Machine-learning estimates, not calculations

formula, system, theory, result
monoclinic ZrO2, single Ga atom replacing Zr next to one Cl atom in an interstitial position, ML-HSE06, reaction energy gain for Ga_Zr(-1) + Cl_i(0) → Ga_Zr–Cl_i(-1) 0.81 eV
zinc-blende GaAs, Ag on Ga's site next to Al on Ga's site, ML-estimated HSE06, binding energy (positive if they attract) (Ag_Ga(0) + Al_Ga(0) → Ag_Ga–Al_Ga(0)) 0.03 eV